Machine-learning estimates, not calculations

formula, functional, work of separation per unit area [J m-2]
Ti3AlC (100) [Pm-3m]/Pt2B (0001) [P63/mmc] stack, estimated r²SCAN+rVV10, 4.17
R-3c Ni3C(01-12) on Im-3m Nb(110), estimated r²SCAN+rVV10, 4.49